{"formula": "La6CoRh2Ir", "sg": "R3", "xc": "ML-DFT-r2SCAN", "ħω of the lowest plasmon [eV]": 10.3}